crystal, symmetry, system, method, result
Mg3Cd4SnTe8, C2/c, -, ML-r2SCAN+rVV10, electron effective mass 0.27 electron masses
CsK2Ag3Sb2, R-3m, (11-26) face, ML-r2SCAN+rVV10, surface energy 0.5 J/m²